Surrogate-model predictions

crystal  functional  remark  work of separation [J/m²]
Ti(0001) on NiSi(210) (MnP structure)  ML-predicted r²SCAN+rVV10  this method has passed no lab check, and failed one on pairs that react  4.38
W(110) [Pm-3n] covered by hexagonal MnSb(10-11)  ML-predicted r²SCAN+rVV10  -  3.71